Formula; Symmetry; Case; Theory; Work function [eV]
V3Ni; Pm-3n; (321) surface; ML-r2SCAN; 3.97